A fitted model's guesses for known or invented materials.

When an Al_Ge center in triclinic Ge4SeS3 (space group #2) is calculated with an ML model of the study of a defect (r2SCAN+rVV10, against HSE06's band edges) (remark: further charges may be stable), the defect formation energy at mid-gap under the most favorable growth conditions is 1.7 eV.

When an In_Ge center in rhombohedral MgGeS2 (space group #166) is calculated with ML-HSE06 (remark: further charges may be stable), the E(0/1−) - E_VBM is 0.5 eV.

We ran ML-r2SCAN on orthorhombic Mg2(SO4)S (space group #33) (at 300 K) and found that its isotopically pure κph is 6 W/(m K).

When a-Sr0.43Hf0.39Mg0.12Al0.06O1.42 is calculated with ML-r2SCAN with HSE06's shift (remark: a learned potential made the glass; this method failed a lab check), the estimated Tauc gap is 5.3 eV.

We ran ML-r2SCAN0 on orthorhombic Mg2ZrO4 (space group #62) and found that its electronic contribution to the dielectric constant is 3.3.

When monoclinic K2AcPuSe4 (space group #10) is calculated with ML-r2SCAN+rVV10, the bulk modulus is 36 GPa.

We ran ML-r2SCAN on P and Fe on each other's sites in TcFe2P (space group I-4) (charge: 0) and found that its defect formation energy E_form of a closely spaced antisite pair is 2.3 eV.

When a film of tetragonal InGaSb2(100) [zincblende (110)] on orthorhombic Sr2Nb2O7(010) is calculated with ML-r2SCAN+rVV10 (remark: this method failed a lab check), the work of separation is 0.4 J m⁻².

When a (10-10) slab of trigonal LaZrCuAu2 (space group #164) is calculated with ML-r2SCAN, the E_surf is 1.3 J m⁻².

When tetragonal BaRhAsF (space group #84) is calculated with ML-r2SCAN, the plasma frequency ωp is 2.7 eV.

When tetragonal AgFe2AlTe4 (space group #121) is calculated with ML-r2SCAN+rVV10, the estimated Eg is 0.5 eV.

When cubic NiMnSb(110) deposited on NaCl-type NdN(100) is calculated with ML-r2SCAN+rVV10 with HSE06 band edges (remark: this method failed a lab check; 4f levels left out), the φBn is -0.3 eV.

When orthorhombic SrBiO(VO4) (space group #38) is calculated with ML-HSE06, the electronic contribution to the dielectric constant is 3.8.

We ran ML-r2SCAN on Ti5Al3 (space group I4/mcm) and found that its estimated Eg is 0.0 eV.

When In0.1875Ga0.8125As0.6875Sb0.3125/In0.25Ga0.75P on GaAs0.75P0.25(001) is calculated with ML-HSE06 with spin–orbit coupling (remark: this method failed a lab check), the conduction band lineup (In0.25Ga0.75P measured from In0.1875Ga0.8125As0.6875Sb0.3125) is 0.3 eV.

We ran ML-r2SCAN+rVV10 on monoclinic (H3O)Cl·H2O (space group #14) and found that its effective mass (holes) is 5 m_0.

When a (001) slab of tetragonal Be4ZnIr4Pd (space group #139) is calculated with an ML model of the study of adsorption in HSE06 (starting from r2SCAN's structures), the adsorption energy E_ads of H at the HSE06 level is -0.6 eV.

We ran ML-r2SCAN on a (010) slab of orthorhombic La2MoO6 (space group #31) (from the bulk band edges) and found that its ionization energy is 6.5 eV.

When Au(111)/Ti-terminated Ti2SnC(0001) (211 MAX structure) is calculated with ML-r2SCAN+rVV10 (remark: this method failed a lab check), the work of separation is 4.3 J m⁻².

When a-Mg0.74Si0.21Y0.05O1.235 is calculated with an ML model of a learned potential, the ρ_mass is 3.0 g/cc.

We ran ML-HSE06 on tetragonal LaCo2SnB (space group #107) and found that its estimated Eg is 0.0 eV.

When rhombohedral Th3As4 (space group #166) is calculated with ML-r2SCAN+rVV10 (remark: without LO-TO splitting), the highest-frequency Γ mode without LO–TO splitting is 191 cm-1.

When the a-Al2O3–SiNb interface is calculated with ML-r2SCAN (remark: a learned potential made the glass), the ideal work of separation with unrelaxed surfaces is 1.2 J m⁻².

When Ge vacancy in Ge10Te3Se2O5 (space group Pmc21) (in the growth that favours it most) is calculated with ML-r2SCAN+rVV10 with HSE06 band edges (remark: further charges may be stable), the formation energy with the Fermi level at midgap is -0.1 eV.